crystal; space group; case; method; remark; result
tetragonal MgZn4Hg3Ge8As16; P4mm, #99; O_As, in the growth that favours it most; ML-r2SCAN+rVV10 with HSE06 band edges; further charges may be stable; formation energy with Fermi level in mid gap 2.5 eV
tetragonal ScHfRhZn; P4mm, #99; -; ML-r²SCAN; -; plasma frequency 3.7 eV
Sn(100) on a matlockite-type BiOCl(001) substrate; -; -; ML-r2SCAN+rVV10 with HSE06 band edges; -; electron barrier -0.1 eV
RuAl/BeTe(110) Schottky junction; -; -; ML-r2SCAN with HSE06 band edges; this method failed a lab check; electron barrier 1.9 eV
orthorhombic CsRbGdErO4; Pmma, #51; (100)-oriented surface; ML-r2SCAN+rVV10; 4f levels left out; ionization potential 2.0 eV
monoclinic KNi(SO4)F·2H2O; P2_1/m, #11; -; ML-r2SCAN+U; -; electron effective mass 32 m_e
orthorhombic Ca11Ir4Cd9; Cmmm, #65; (100)-oriented surface; ML-r²SCAN; -; work function 2.9 eV
single-layer phosphorene on a Rh(111) electrode; -; -; ML-r2SCAN+rVV10; -; unrelaxed work of separation 3.8 J/m²
rhombohedral Pb2SbI; R-3m, #166; H_i; an ML model of the study of a defect (r2SCAN+rVV10, against HSE06's band edges); further charges may be stable; defect's formation energy in mid-gap, under the growth that favours it 1.5 eV
a-Ag21Sb11Ge10Te58; -; -; ML-r2SCAN+rVV10; a learned potential made the glass; density 6.4 g/cm³
tetragonal Y3ThNp8P12; P-4m2, #115; -; ML-r²SCAN; -; bulk modulus 86 GPa
trigonal Eu6Ti3CuS2O22; P3_221, #154; -; ML-r2SCAN and HSE06; -; static dielectric constant 20